Rough figures, taken from calculations and perturbed at random.

For Eu/c-BN(110) (remark: this method failed its lab check), the electron Schottky barrier expected from approximate r2SCAN with HSE06 band edges is 2.2 eV.
Checked the approximate r2SCAN+rVV10 with HSE06 band edges electron Schottky barrier for Pnnm CuSe2(010) on P-3m1 Ba3MgNb2O9(0001) (remark: this method failed a lab check: a barrier's change between two metals on one substrate) and got about 3.55 eV.
As for TiGe₂/GaP(001) (remark: this method failed a lab check: a barrier's change between two contacts on one III–V crystal; this method failed a lab check: a barrier's change between two nitrides or other such compounds on Si or Ge), the electron Schottky barrier with approximate r2SCAN with HSE06 band edges comes out at about 0.9 eV.
For the electron Schottky barrier of IrSn₂/InGaAs₂(001) (remark: this method failed its lab check), approximate r2SCAN with HSE06 band edges yields about -0.28 eV.
